| Compound | Functional | Remark | Valence band offset Ev(film) − Ev(substrate) [eV] |
|---|---|---|---|
| Tm2O3 (110)/GaAs (110) interface | ML-r2SCAN+rVV10 with HSE06 band edges | 4f levels left out | -2.92 |
| Pnma SnS(100) on F-43m CdS(111)A | ML-r2SCAN+rVV10 with HSE06 band edges | - | 0.98 |
| MoSe2 (0001)/Li2PdO2 (011) interface | ML-r2SCAN+rVV10 with HSE06 band edges | - | 0.18 |
| CaS (100)/PtS (101) interface | ML-r2SCAN+rVV10 with HSE06 band edges | - | -1.13 |
| Pa-3 SrN2O6(100) on Pnnm FeAs2(101) | ML-r2SCAN+rVV10 with HSE06 band edges | - | -4.06 |
| P-4m2 AlInP2(112) [zincblende (110)] on F-43m ScAuSn(110) | ML-r2SCAN+rVV10 with HSE06 band edges | - | -1.41 |
| CdCl2 (0001)/rhombohedral LaAlO3 (10-14) interface | ML-r2SCAN+rVV10 with HSE06 band edges | - | -1.52 |
| TiS3 (10-1)/CoF2 (101) interface | ML-r2SCAN+rVV10 with HSE06 band edges | - | 1.99 |